Mg3Ti4N4 (P-3m1) by ML-DFT (r2SCAN) (remark: probably metallic, and in good metals electrons carry most of the heat) => minimum lattice thermal conductivity 1.76 W m-1 K-1
tetragonal ZnPdScSi2 (I-4m2) by ML-DFT (r2SCAN) (remark: probably metallic, and in good metals electrons carry most of the heat) => minimum lattice thermal conductivity 1.12 W m-1 K-1
monoclinic BiNi8Sc3Mg4Sr2 (P21/c) by ML-DFT (r2SCAN) (remark: probably metallic, and in good metals electrons carry most of the heat) => minimum lattice thermal conductivity 0.726 W m-1 K-1
orthorhombic PdIrCoGa8Li (Cmce) by ML-DFT (r2SCAN) (remark: probably metallic, and in good metals electrons carry most of the heat) => minimum lattice thermal conductivity 0.771 W m-1 K-1